Compound; Space group; Case; Functional; Remark; Result
Cu3Au(111) on top of Li-terminated lithium aluminate (101); -; -; ML-r2SCAN+rVV10 with HSE06 band edges; -; electron barrier 3.03 eV
ScNi4Pd3F18; Pmma; -; ML-r2SCAN+U; -; shear modulus 31.2 GPa
cubic CaRhSn; F-43m, #216; -; ML-DFT-r2SCAN; -; bulk modulus 78 GPa
interface of AlGaSb (Al fraction 0.1875) with InAlSb (In fraction 0.25) (substrate: GaSb(001)); -; -; ML-HSE06+SOC; this method failed a lab check; hole barrier from the first layer into the second 0.16 eV
hexagonal Mg3Zr5Mo2C2; P63/mcm, #193; V_{Zr}⁰ defect, under zirconium-rich conditions; ML-DFT-r2SCAN; -; formation energy 3.78 eV
amorphous Y0.6Si0.34Ca0.06O0.338N0.868; -; -; ML-r2SCAN+rVV10; a learned potential made the glass; density 4.45 g/cm³
tetragonal Mg6Nb8AlCo2Ge3Bi4; I-42d, #122; V_{Bi} defect; ML-r2SCAN+rVV10 with HSE06 band edges; further charges may be stable; transition level above valence band (0/-1) 0.52 eV
NbTc2Ge; Fm-3m; (331) surface; ML-DFT-r2SCAN; -; work function 4.30 eV
In0.125Al0.875As/In0.125Ga0.875P on In0.49Ga0.51As(001); -; -; ML-HSE06+SOC; this method failed a lab check; electron barrier from the first layer into the second -0.25 eV
manganese telluride (10-10) grown on cesium tellurium chloride (111); -; -; ML-r2SCAN+rVV10 with HSE06 band edges; -; valence offset (film less substrate) 1.30 eV
amorphous H53B32Si8N7 at 3.048 g/cm³; -; -; ML-r2SCAN+rVV10; a learned potential made the glass; formation energy 0.13 eV/atom
Li3Be8Si2C3N5; R3; neutral N vacancy, N-rich; ML-DFT-r2SCAN; -; formation energy 5.74 eV
single-layer platinum disulfide in contact with tin(101); -; -; ML-r2SCAN+rVV10; -; unrelaxed work of separation 0.48 J/m²
triclinic BaLa7Th24O48; P-1, #2; -; ML-DFT-HSE06; -; predicted band gap 0.14 eV
Zr7MnSiB8; P1; -; ML-DFT-r2SCAN; -; shear modulus 146 GPa
tetragonal copper cadmium germanium sulfide; I-4, #82; V_{S} defect, optimal growth conditions for forming the defect; ML-r2SCAN+rVV10 with HSE06 band edges; further charges may be stable; formation energy with Fermi level in mid gap 1.35 eV
amorphous 50SiO2-34BaO-16HfO2 (mol%); -; -; ML-r2SCAN with HSE06's shift; "a learned potential made the glass; this method failed a lab check"; predicted Tauc gap 6.09 eV
monoclinic C5H11MnNO6 (010) surface; Cc, #9; -; ML-DFT-r2SCAN; -; ionization energy 4.67 eV
tetragonal In2SiSe (110) surface; I-42d, #122; -; ML-DFT-r2SCAN; -; ionization energy 5.15 eV
rhombohedral LaYRhGa; R-3m, #166; -; ML-DFT-r2SCAN; -; phonon-limited resistivity at 300 K 91 μΩ cm
hexagonal In2Nb3S6; P-62m, #189; -; ML-DFT-r2SCAN; -; formation energy -1.09 eV/atom
monolayer WSSe (Se side down) on TaN(110); -; -; ML-r2SCAN+rVV10; -; unrelaxed work of separation 1.15 J/m²
MgZnBeO3; P6322; -; ML-DFT-r2SCAN; -; hole mass 2.16 m_e
amorphous 31.6Al2O3-49.6SiO2-18.8B2O3 (mol%); -; -; ML-r2SCAN+rVV10; a learned potential made the glass; density 2.41 g/cm³